Estimates from a network trained on simulations (not calculations):

NiTi2Ru [F-43m] by ML-r²SCAN → lowest bulk plasmon energy 12.7 eV
yttrium copper zinc arsenide YCuZnAs2 [P3m1], at a temperature of 300 K by ML-r²SCAN → phonon frequency below which 50% of the heat is carried 46.9 cm^-1
Ba10Zn16In7Ga10 intermetallic [Cmm2] by ML-r²SCAN → bandwidth of hyperbolic dispersion 0.000 eV
LaTiZnIn [Pmmm] by ML-r²SCAN (remark: probably metallic, and in good metals electrons carry most of the heat) → minimum lattice thermal conductivity κ_min 0.593 W/(m K)
erbium antimonide/aluminum nitride (10-10) by ML-r2SCAN with HSE06 band edges (remark: this method failed a lab check; 4f levels left out) → p-type barrier height 3.23 eV
C10H2Ag4O8 [P21/c] by ML-r2SCAN+rVV10 → elastic stiffness constant C66 16.1 GPa
LiY36Al23In3B2Mo2 [Cmmm] by ML-r²SCAN → intensity reflection coefficient at 650 nm 53.8 %
Zn3Ni4Ca4 intermetallic [Immm] by ML-r²SCAN → lowest bare plasma energy over all polarisations 3.13 eV
LiAl(CN2)2 [Pbcn] by ML-r2SCAN with spin–orbit coupling → spin-splitting strength α in the conduction band 0.0000 eV Å
cesium yttrium plutonium selenide Cs3Y2PuSe6 [C2/m] by ML-r2SCAN+rVV10 → predicted E_g^dir 0.95 eV
lithium manganese hydride Li3MnH7 [Cm] by ML-r²SCAN → m*_DOS,h 19.7 m_0
HfRhGa2 intermetallic [Cmcm] by ML-r²SCAN → intensity reflection coefficient at 633 nm 53.0 %
Pr2Y2Al5Pt3 intermetallic [Pnma] by ML-r²SCAN → Im ε_inter at ħω = 2 eV 17.7
BaPd4Sc2 intermetallic [R-3m] by ML-r²SCAN → Im ε_inter at ħω = 3 eV 10.9
silver titanium gallium fluoride Ag2TiGaF8 [P2/m] by ML-r²SCAN → m*_DOS,h 13.2 m_0
K5TbW4O16 [I41/a] by ML-r2SCAN shifted to the HSE06 gap → 589 nm birefringence 0.0048
SrPt2 intermetallic [Fd-3m] by ML-r²SCAN → gravimetric heat capacity at constant volume (298 K) 0.154 J/(g K)
C7H9ClO [Pc] by ML-r2SCAN+rVV10 shifted to the HSE06 gap → n_∞ 1.69
BaAu3In2 intermetallic [P6/mmm] by ML-r²SCAN → ρ × λ (worst axis) 18.3 ×10⁻¹⁶ Ω m²
tin bismuth neptunium oxide SnBiNpO6 [P42nm] by ML-r²SCAN → ab-plane hole mass 5.1 m_0
gallium monophosphide [F-43m], C-on-P substitution (CP), optimal growth conditions for forming the defect by ML-r2SCAN with HSE06 band edges (remark: further charges may be stable) → defect formation energy of the +1 charge state for E_F at the valence band edge 2.95 eV
niobium iridium germanide NbIr4Ge2 [P42/mnm] by ML-r²SCAN → bare Drude plasma energy 3.21 eV
TlHIBr [C2/c] by ML-r2SCAN with spin–orbit coupling → energy separation of the spin-split conduction bands 0.0 meV
Sr2ZrSe4 [I4/mmm] by ML-r2SCAN+rVV10 and r2SCAN → total infrared absorption intensity 3705 km/mol
YLa5Ga2 intermetallic [P-42m] by ML-r²SCAN → intensity reflection coefficient at 633 nm 65.8 %
Pt3Ag3NiMn5S16 [P63/mmc] by ML-r²SCAN → CIE 1976 lightness 65.5
C7H8PdP4O3 [P-1] by ML-r2SCAN+rVV10 shifted to the HSE06 gap → Δn (long-wavelength limit) 0.240
monoclinic Ni3Sn4(100)/hexagonal molybdenum ditelluride (0001) interface, fit 2 by ML-r2SCAN+rVV10 → interfacial dipole energy -0.01 eV
Na2ThF6 [P321] by ML-r2SCAN shifted to the HSE06 gap → refractive index at a wavelength of 589 nm 1.49
ordered CuTe0.5Se0.5 [P-4m2] by ML-r2SCAN+rVV10 → bandwidth of hyperbolic dispersion 0.000 eV
C10F11Cl4GaN2 [Cmc21] by ML-r2SCAN with spin–orbit coupling → electronic band gap at the r2SCAN+SOC level 4.22 eV
PdV2Mo2 intermetallic [R-3m] by ML-r²SCAN → bandwidth of hyperbolic dispersion 0.000 eV